Crystal	Symmetry	Functional	Onset of direct absorption at 1 per μm [eV]
NaHS4	P-1	ML-r2SCAN+rVV10 shifted to the HSE06 gap	3.16
ordered Cs1.5K0.5TeO3	P-1	ML-r2SCAN shifted to the HSE06 gap	4.78
C14H14Ta2O	P-1	ML-r2SCAN+rVV10 shifted to the HSE06 gap	3.39
Ca18Mg2Ge2Pt3O30	Fm-3m	ML-r2SCAN shifted to the HSE06 gap	4.39